Predictions of a model fitted to DFT for materials that may not exist

formula & space group & theory & Young modulus [GPa] \\
\hline
Tm2Fe12P7 & Pm & ML-r2SCAN & 199 \\